In place of calculations or measurements, all entries below give a machine-learned model's estimate of what the named method would yield. Some random noise has been added.

Estimated relaxed separation work (lower of the values for leaving the impurity on the film or on the substrate) for Pt (001) in contact with PdCoO2 (01-12) (delafossite type) across an interface containing Cr at an areal density of 4.4 nm^-2 (remark: this method has passed no lab check, and failed one on pairs that react) (ML-estimated r2SCAN+rVV10): 2.5 J/m^2.
With ML-estimated r2SCAN+rVV10, the relaxed separation energy per unit area for Ag (001) on Ga2O3 (100) (β-gallia structure) with 1/3 ML of Mn between them (remark: this method failed a lab check: a work of adhesion's change between two substrates) is 1.33 J/m^2.
Using ML-estimated r2SCAN+rVV10, we find that the work of separation (relaxed separated slabs minus the joined interface, per unit area, with the impurity on its preferred side) for an overlayer of Sn (100) on KCl (001) (rock salt type) with 1/3 ML of P at the buried interface (remark: this method failed a lab check: a work of adhesion's change between two substrates) is about 0.1 J/m^2.
The table lists the ML-estimated r²SCAN work of adhesion (energy per area to part the interface into relaxed surfaces, leaving the impurity where the energy is lower) for a layer of Al (111) on a substrate of B-terminated VB2 (0001) (aluminium diboride type) with 1.1e15 B atoms per square centimetre sandwiched between them (remark: not checked against measurements) as 1.4 J/m^2.
Within the ML-estimated r²SCAN approximation, the relaxed work of separation (cost per unit area of detaching the film, with the impurity on the more favourable face) for the Ag (001)-on-SrO (001) (rock salt type) interface carrying 9.1e14 atoms/cm² of C (remark: not checked against measurements) takes the value 0.1 J/m^2.
For the work of separation (relaxed, with the impurity staying on whichever surface gives the lower energy) of Al3Sc (111)/Zr-terminated ZrB2 (0001) (aluminium diboride type) with 0.19 ML of C between film and substrate (remark: this method has passed no lab check, and failed one on pairs that react), ML-estimated r2SCAN+rVV10 yields 4.0 J/m^2.
Estimated interfacial work of separation (both surfaces relaxed, impurity retained by the one that binds it more strongly) for RuAl (110) bonded to Hf-terminated SrHfO3 (101) (orthorhombic perovskite type) with B at a coverage of 0.45 ML in between (remark: this method failed a lab check: a work of adhesion's change between two substrates) (ML-estimated r2SCAN+rVV10): 2.0 J/m^2.
The relaxed separation work for the Au (111)/WB (112) (α-MoB type) boundary decorated with 2.6 atoms of Mn per square nanometre (remark: not checked against measurements), according to ML-estimated r²SCAN, is 2.1 J/m^2.
The ML-estimated r2SCAN+rVV10 value of the relaxed work of separation (impurity left on the energetically preferred surface) for Pd (111) on SiO2 (101) (α-cristobalite structure) with 8.6 atoms of Cl per square nanometre between them (remark: this method failed a lab check: a work of adhesion's change between two substrates) is 0.5 J/m^2.
For Cr (110) in contact with VC (110) (rock salt type) across an interface containing 2/3 ML of C (remark: this method has passed no lab check, and failed one on pairs that react), the relaxed adhesion energy (work per area to split the interface, minimized over which surface keeps the impurity) at the ML-estimated r2SCAN+rVV10 level of theory is about 3.23 J/m^2.
Estimated impurity-modified work of separation for HfO2 (111) (baddeleyite structure) coated with Ir (111), with B at 1/2 monolayer coverage at the boundary (remark: this method failed a lab check: a work of adhesion's change between two substrates) (ML-estimated r2SCAN+rVV10): 2.2 J/m^2.
With exchange and correlation described by ML-estimated r²SCAN, the work of separation (relaxed separated slabs minus the joined interface, per unit area, with the impurity on its preferred side) for Ru (0001) on HfO2 (111) (baddeleyite structure) with 1.2e15 atoms/cm² of Cl trapped beneath the film (remark: not checked against measurements) is 0.42 J/m^2.
